{"compound": "tetragonal RhPdAg12CoCr", "space_group": "P4/mmm", "system": "neutral Ag-site vacancy, silver-rich environment", "method": "ML-r2SCAN meta-GGA", "defect formation enthalpy ΔHf [eV]": 0.8}
{"compound": "monoclinic Ti3Bi2Gd2O12", "space_group": "Pc", "system": "neutral O-site vacancy, oxygen-rich environment", "method": "ML-r2SCAN meta-GGA", "defect formation enthalpy ΔHf [eV]": 4.2}
{"compound": "BaN2", "space_group": "C2/c", "system": "neutral Ba vacancy, Ba-rich", "method": "ML-r2SCAN meta-GGA", "defect formation enthalpy ΔHf [eV]": 3.2}
{"compound": "monoclinic Sr6TaBi8Te4Au9", "space_group": "P21", "system": "neutral Au-site vacancy, gold-rich environment", "method": "ML-r²SCAN+rVV10", "defect formation enthalpy ΔHf [eV]": 0.4}
{"compound": "tetragonal Nb2K3O7", "space_group": "I4/mmm", "system": "neutral O-site vacancy, oxygen-rich environment", "method": "ML-r2SCAN meta-GGA", "defect formation enthalpy ΔHf [eV]": -0.5}
{"compound": "triclinic Ag6Cd3Ge3Te2Se9O", "space_group": "P1", "system": "neutral Ag-site vacancy, silver-rich environment", "method": "ML-r²SCAN+rVV10", "defect formation enthalpy ΔHf [eV]": 0.5}
{"compound": "monoclinic SnZnCu2Te3S", "space_group": "Cm", "system": "neutral Sn-site vacancy, tin-rich environment", "method": "ML-r²SCAN+rVV10", "defect formation enthalpy ΔHf [eV]": 2.1}
{"compound": "Ta5Nb3N4", "space_group": "P3m1", "system": "neutral N vacancy, N-rich", "method": "ML-r2SCAN meta-GGA", "defect formation enthalpy ΔHf [eV]": 3.0}
{"compound": "SiVO3", "space_group": "R-3", "system": "neutral O vacancy, O-rich", "method": "ML-r²SCAN+U", "defect formation enthalpy ΔHf [eV]": 6.4}
{"compound": "rhombohedral Al7CrO12", "space_group": "R3", "system": "neutral O-site vacancy, oxygen-rich environment", "method": "ML-r2SCAN meta-GGA", "defect formation enthalpy ΔHf [eV]": 6.6}
{"compound": "trigonal CdCr8Sc8P7", "space_group": "P-3m1", "system": "neutral Sc-site vacancy, scandium-rich environment", "method": "ML-r2SCAN meta-GGA", "defect formation enthalpy ΔHf [eV]": 2.5}
{"compound": "trigonal Al3Pt2", "space_group": "P-3m1", "system": "neutral Pt-site vacancy, platinum-rich environment", "method": "ML-r2SCAN meta-GGA", "defect formation enthalpy ΔHf [eV]": 3.1}
{"compound": "tetragonal ZnMnFe2", "space_group": "I4mm", "system": "neutral Zn-site vacancy, zinc-rich environment", "method": "ML-r2SCAN meta-GGA", "defect formation enthalpy ΔHf [eV]": 1.7}
{"compound": "NaCd2GaS4", "space_group": "P2", "system": "neutral Na vacancy, Na-rich", "method": "ML-r2SCAN meta-GGA", "defect formation enthalpy ΔHf [eV]": 3.6}
{"compound": "tetragonal VHoGe", "space_group": "P4/nmm", "system": "neutral vanadium-site vacancy, vanadium-rich environment", "method": "ML-r2SCAN meta-GGA", "defect formation enthalpy ΔHf [eV]": 1.8}
{"compound": "monoclinic PtGe2S", "space_group": "P21/c", "system": "neutral S-site vacancy, sulfur-rich environment", "method": "ML-r2SCAN meta-GGA", "defect formation enthalpy ΔHf [eV]": 2.5}